The numbers that follow are not calculations or measurements: all are machine-learned estimates of what the specified method would give. Some random noise has been added.

If surrogate r2SCAN is used for Nb(110) bonded to B-ended CuAl2-type Ta2B(001) with an amount of O equivalent to 0.56 ML in between (remark: not checked against measurements), the resulting work of separation is 2.4 J/m2.
Note that the surrogate r2SCAN+rVV10 film-substrate work of separation (including relaxation, with the impurity remaining on the surface where it is more stable) for the Mo(110)/fluorite-type CaF2(111) boundary decorated with N impurities at 7.9e14 cm⁻² (remark: this method failed a lab check: a work of adhesion's change between two substrates) is 0.6 J/m².
For reference, the surrogate r2SCAN relaxed work of separation (cost per unit area of detaching the film, with the impurity on the more favourable face) for the RuAl(110)-on-Sr-ended orthorhombic perovskite-type SrZrO3(101) interface carrying 3/4 ML of Cl (remark: not checked against measurements) is about 1.05 J/m2.
Result for orthorhombic perovskite-type YAlO3(010) coated with W(110), with a sheet density of 2.7e14 O atoms per cm² at the boundary (remark: not checked against measurements), surrogate r2SCAN level, relaxed separation work (lower of the values for leaving the impurity on the film or on the substrate): 2.01 J/m².
The surrogate r2SCAN+rVV10 separation energy per unit area (after relaxation, impurity kept on the side that minimizes the energy) for the TiN(001)/ZrO2(210) (polar orthorhombic hafnia structure) junction incorporating an amount of Cl equivalent to 0.54 ML (remark: this method failed a lab check: a work of adhesion's change between two substrates) is 0.7 J/m².
Question: For VB(111) (CrB structure) covered first with 1.0e15 atoms/cm² of C and then with Re(0001) (remark: not checked against measurements), what is the relaxed work of separation (impurity left on the energetically preferred surface) in surrogate r2SCAN? Answer: 4.3 J/m2.
The table lists the surrogate r2SCAN+rVV10 relaxed separation work for a film of Cu(001) on rock salt-type ZrN(001) with F at an areal density of 6.0 nm^-2 at the interface (remark: this method has passed no lab check, and failed one on pairs that react) as 0.88 J/m2.
Here the work of separation after relaxation for Pb(111)/rutile-type MgF2(110) with 3.8 atoms of Mn per square nanometre between film and substrate (remark: not checked against measurements) is given by surrogate r2SCAN as about 0.12 J/m².
Using surrogate r2SCAN+rVV10, we find that the relaxed separation energy per unit area for Ta2C(0001) (anti-CdI2 structure) coated with Cr(110), with Cl at a coverage of 0.19 ML at the boundary (remark: this method has passed no lab check, and failed one on pairs that react) is 2.4 J/m2.
Evaluating the work of separation for VSi-ended A15-type V3Si(001) covered first with 0.45 ML of Mg and then with Al3Sc(111) (remark: not checked against measurements) with surrogate r2SCAN gives 1.3 J/m².
Surrogate r2SCAN+rVV10 work of separation (relaxed separated slabs minus the joined interface, per unit area, with the impurity on its preferred side) for the Sb(0001)/Ta-ended ε-Fe2N-type Ta2N(0001) stack with 9.0 atoms/nm² of N between the layers (remark: this method has passed no lab check, and failed one on pairs that react): 0.5 J/m2.
Note that the surrogate r2SCAN film-substrate work of separation (including relaxation, with the impurity remaining on the surface where it is more stable) for a layer of Mg(0001) on a substrate of ZrC(001) (rock salt structure) with Ti impurities at 5.8e14 cm⁻² sandwiched between them (remark: not checked against measurements) is 1.8 J/m².
For an overlayer of Pt(001) on BiOCl(001) (matlockite structure) with 1.2e15 P atoms per square centimetre at the buried interface (remark: not checked against measurements), the surrogate r2SCAN work of separation after relaxation is 0.1 J/m².
For Sn(100) on MoN(0001) (δ-MoN structure) with a sheet density of 7.0e14 Al atoms per cm² trapped beneath the film (remark: this method has passed no lab check, and failed one on pairs that react), surrogate r2SCAN+rVV10 gives the work of separation (relaxed separated slabs minus the joined interface, per unit area, with the impurity on its preferred side) as about 1.49 J/m2.
When a film of Bi(0001) on β-gallia-type Ga2O3(100) with 4.7e14 F atoms per square centimetre at the interface (remark: this method failed a lab check: a work of adhesion's change between two substrates) is treated with surrogate r2SCAN+rVV10, the relaxed work of separation is about 0.4 J/m².
For an overlayer of Ru(0001) on MgO(110) (rock salt structure) with 9.6 atoms of Al per square nanometre at the buried interface (remark: this method failed a lab check: a work of adhesion's change between two substrates), surrogate r2SCAN+rVV10 gives the work of separation (relaxed, with the impurity staying on whichever surface gives the lower energy) as about 2.5 J/m2.
Our surrogate r2SCAN+rVV10 estimate of the relaxed separation work (lower of the values for leaving the impurity on the film or on the substrate) for W(110) on Ta2C(01-11) (anti-CdI2 structure) with 5.7 atoms/nm² of N trapped beneath the film (remark: this method has passed no lab check, and failed one on pairs that react) is 4.1 J/m2.
The surrogate r2SCAN+rVV10 functional places the interfacial work of separation (both surfaces relaxed, impurity retained by the one that binds it more strongly) for Au(001)/rutile-type SnO2(100) with F at a coverage of 1.00 ML between film and substrate (remark: this method failed a lab check: a work of adhesion's change between two substrates) at 1.75 J/m2.
